Estimates from a network trained on simulations for materials that may not exist.

ML-r²SCAN+rVV10 run on P21/c Pt5Se4(001) on P63/mmc MoTe2(0001) (remark: this method failed a lab check) finished: separation work = 0.5 J m-2
ML-r²SCAN+rVV10 run on Ge₄Se₉ (P3̄m1) finished: enthalpy of formation = -0.2 eV/atom
ML-r²SCAN+rVV10 run on a-GeSiSeS (atomic ratio Ge:Si:Se:S = 21:41:17:21) (remark: a learned potential made the glass) finished: Young's modulus (Y) = 50 GPa
an ML model of a dielectric-dependent hybrid with spin–orbit coupling run on junction between PbZrₓTi₁₋ₓO₃ (x = 0.25) and BaₓPb₁₋ₓSnO₃ (x = 0.5) grown on PbTiO₃(001) (remark: this method failed a lab check) finished: conduction band offset Ec(Ba₀.₅Pb₀.₅SnO₃) − Ec(PbZr₀.₂₅Ti₀.₇₅O₃) = -0.2 eV
ML-r²SCAN+U run on BiVO3 (C2/m) finished: enthalpy of formation = -1.9 eV/atom
ML-r²SCAN run on Rb₂₄Na₃YGa (P3m1) finished: electron-phonon resistivity at 300 K = 20 μΩ·cm
ML-r²SCAN and HSE06 run on CuCoF₅ (P1̄) finished: low-frequency dielectric constant = 7
ML-HSE06 run on Rb₂AsHCl₆ (C2) finished: optical dielectric constant = 3.0
ML-r²SCAN run on BaFeGe (P2₁3), Ge and Fe on each other's sites, charge: 0 finished: formation energy of a close antisite pair = 1.5 eV
ML-r²SCANh run on Na₂BiTi₂TaO₃F₁₂ (Cc) (remark: without LO-TO splitting) finished: highest Γ-point phonon frequency = 972 1/cm
ML-r²SCAN run on Mg₆AgSn₅ (C2/m) finished: estimated band gap = 0.0 eV
ML-r²SCAN run on CsSi (P2₁/c) finished: orientation-averaged linear expansion coefficient α(300 K) = 27 ×10⁻⁶ K⁻¹
ML-r²SCAN run on AsIrO₅ (C2/c) finished: estimated band gap = 0.0 eV
ML-r²SCAN run on amorphous Hf46Ta44Te10 oxide (remark: a learned potential made the glass) finished: ε(0) = 18
ML-r²SCAN run on Rb₂S₂O₃·H₂O (C2/m) (remark: without LO-TO splitting) finished: highest Γ-point phonon frequency = 3630 1/cm
ML-HSE06 run on ThP₂O₇ (Cmcm), (010)-oriented surface, from the bulk band edges finished: VBM depth below vacuum = 9.7 eV